Estimates from a network trained on simulations for possibly hypothetical materials.

ML-DFT (r2SCAN) run on (01-1)-oriented SrC2O4·H2O surface (space group P-1, no. 2) finished: surface formation energy = 0.34 J m⁻²
ML-DFT (r2SCAN) run on (10-17)-oriented Ca5In6Al9 surface (space group R-3m, no. 166) finished: surface formation energy = 0.71 J m⁻²
ML-DFT (r2SCAN) run on (210)-oriented KBaP surface (space group Pnma, no. 62) finished: surface formation energy = 0.42 J m⁻²
ML-DFT (r2SCAN) run on (331)-oriented VGa6Sb surface (space group Fm-3m, no. 225) finished: surface formation energy = 0.62 J m⁻²
ML-r2SCAN+D4 run on Bi4Te5S (space group R-3m), (10-11) surface finished: surface formation energy = 0.39 J m⁻²
ML-DFT (r2SCAN) run on Sc6Ru8Cu8Mn7 (space group Fm-3m), (110) surface finished: surface formation energy = 1.90 J m⁻²
ML-DFT (r2SCAN) run on Ca5Ti2N6 (space group C2/c), (001) surface finished: surface formation energy = 1.18 J m⁻²
ML-r2SCAN+rVV10 run on (110)-oriented cubic ruthenium tetroxide surface finished: surface formation energy = 0.16 J m⁻²
ML-DFT-PBEsol run on Zr4GaSn (space group P4/mmm), (110) surface finished: surface formation energy = 1.70 J m⁻²
ML-r2SCAN+rVV10 run on Ba3Al2As4 (space group C2/c), (20-1) surface finished: surface formation energy = 0.63 J m⁻²
ML-DFT (r2SCAN) run on (001)-oriented Zr6MoRu surface (space group I4/mmm, no. 139) finished: surface formation energy = 1.57 J m⁻²
ML-DFT (r2SCAN) run on (510)-oriented Ca5Zn2S7 surface (space group Cmc21, no. 36) finished: surface formation energy = 0.62 J m⁻²
ML-DFT (r2SCAN) run on (110)-oriented TlLi4Se3 surface (space group P4/mmm, no. 123) finished: surface formation energy = 0.28 J m⁻²
ML-DFT (r2SCAN) run on Hf5Os3 (space group P63/mcm), (11-22) surface finished: surface formation energy = 2.14 J m⁻²
ML-r2SCAN+rVV10 run on NiIrGe2 (space group P21), (110) surface finished: surface formation energy = 1.42 J m⁻²
ML-DFT (r2SCAN) run on (10-10)-oriented HfSc2GeBiSb surface (space group P-3, no. 147) finished: surface formation energy = 1.01 J m⁻²
ML-DFT-PBEsol run on (123)-oriented Y6Nb5Ir surface (space group Immm, no. 71) finished: surface formation energy = 1.26 J m⁻²
ML-DFT (r2SCAN) run on (110)-oriented Sr2RhSe4 surface (space group I4/mmm, no. 139) finished: surface formation energy = 0.40 J m⁻²
ML-r2SCAN+rVV10 run on (10-11)-oriented LiSnS2 surface (space group R-3m, no. 166) finished: surface formation energy = 0.41 J m⁻²
ML-DFT (r2SCAN) run on (21-31)-oriented Ti5Si4 surface (space group P63/mcm, no. 193) finished: surface formation energy = 2.19 J m⁻²
ML-DFT (r2SCAN) run on Co3Ga2 (space group R-3m), (02-21) surface finished: surface formation energy = 1.65 J m⁻²
ML-DFT (r2SCAN) run on (213)-oriented BaPtGa3 surface (space group I4mm, no. 107) finished: surface formation energy = 0.86 J m⁻²
ML-DFT (r2SCAN) run on Ir5Ge3 (space group I4/mcm), (101) surface finished: surface formation energy = 1.48 J m⁻²
ML-r2SCAN+rVV10 run on (21-1)-oriented Sc4InGa3 surface (space group Pm, no. 6) finished: surface formation energy = 1.40 J m⁻²